All values below are estimates from a machine-learned model of what the named method would give, not calculations or measurements. Some random noise has been added.

Our ML-HSE06 estimate of the Eb (neutral defects, energy cost of separating the pair) for the Zr_{i}–Ag_{Si} center in zinc blende SiGe (ordered alloy) is about 2.2 eV.
Using ML-HSE06, we find that the pair binding energy for neutral pair from neutral constituents (positive if bound) for a Cr interstitial defect next to a Pd interstitial defect (Crᵢ–Pdᵢ) in zincblende GaAs (F-43m, cubic) is 0.70 eV.
For a system consisting of the Na/Si (110) interface with an extra vanadium atom between lattice sites (remark: an idealized interface), the ML-r2SCAN segregation energy (minimum dopant energy over interface sites minus its energy within the semiconductor) is -1.7 eV.
Checked the ML-HSE06 E_b for neutral pair from neutral constituents (positive means attraction) for a complex of a substitutional Ru dopant and a substitutional Re dopant (Ru_Si–Re_Si) in elemental silicon and got 1.2 eV.
Entry for W (110) on MgO (001) with oxygen at 0.33 monolayer coverage where the two meet (remark: this method failed a lab check: a work of adhesion's change between two substrates): ML-r2SCAN+rVV10 relaxed interfacial work of separation = 0.95 J m⁻².
For reference, the ML-r2SCAN dopant segregation energy (best interface site relative to the semiconductor interior, negative if the interface is preferred) for the Ta2C/Ge (111) interface with the Cl_i defect (remark: an idealized interface) is -2.4 eV.
If ML-r2SCAN is used for zinc on a host lattice site at an interface site in the Zr2Si (relaxed from COD 2310931)/Si (111) stack (remark: an idealized interface), the resulting segregation energy (final minus initial energy as the dopant leaves the semiconductor interior for the best interface site) is about -1.47 eV.
The ML-r2SCAN+rVV10 number for the relaxed separation work (lower of the values for leaving the impurity on the film or on the substrate) of a film of Bi (0001) on YVO4 (100) with boron at a coverage of 0.75 ML at the interface (remark: this method failed a lab check: a work of adhesion's change between two substrates) is 0.30 J m⁻².
Note on the HfGe/Si (111) heterointerface hosting vanadium at an interstitial site (remark: an idealized interface): best-site segregation energy (interface minus semiconductor interior) with ML-r2SCAN is -3.0 eV.
For a vacancy of Si next to Pt on Hf's site in HfSiO4 (I41/amd), ML-HSE06 gives the complex binding energy (neutral pair from neutral constituents, energy released on pairing) as 1.4 eV.
For the trap binding energy (last interstitial only, all species neutral, positive if trapped) of one ruthenium atom in an interstitial position added to a vacancy with two C on neighbouring lattice sites in Ge, ML-HSE06 yields 4.1 eV.
System: the Sb-vacancy pair (Sb(La)–V(La)) in A-La₂O₃; functional: ML-HSE06; binding energy of the complex for neutral pair from neutral constituents (positive = bound): 3.02 eV.
At the ML-HSE06 level, the binding energy (positive if they attract) (between neutral defects) for P substituting for Si paired with C in an interstitial position in zinc blende Si0.5Ge0.5 (F-43m, an ordered alloy) is 1.1 eV.
The short answer is that the ML-r2SCAN work of separation for a layer of Pb (111) on a substrate of Al-terminated Ti2AlC (0001) with sulfur at 1/4 monolayer coverage sandwiched between them (remark: not checked against measurements) is about 0.4 J m⁻².
Next is ZrN (001) coated with Cu (001), with sulfur impurities at 3.6e14 cm⁻² at the boundary (remark: this method has passed no lab check, and failed one on pairs that react), where ML-r2SCAN+rVV10 puts the work of separation (relaxed separated slabs minus the joined interface, per unit area, with the impurity on its preferred side) at 1.7 J m⁻².
For lithium at an interstitial site sitting between the Au3Cu film and the Si (001) surface (remark: an idealized interface), the dopant segregation energy expected from ML-r2SCAN is -1.0 eV.
For a film of Ce (111) on C54-structured TiSi2 (111) with carbon at an areal density of 4.5 nm^-2 at the interface (remark: this method has passed no lab check, and failed one on pairs that react), we find the ML-r2SCAN+rVV10 work of separation (relaxed separated slabs minus the joined interface, per unit area, with the impurity on its preferred side) to be 2.3 J m⁻².
The interface segregation energy (lowest-energy interface site minus semiconductor bulk site) obtained with ML-r2SCAN for one boron atom in place of a host Si atom at the interface between Y and Si (111) (remark: an idealized interface) is about -0.9 eV.
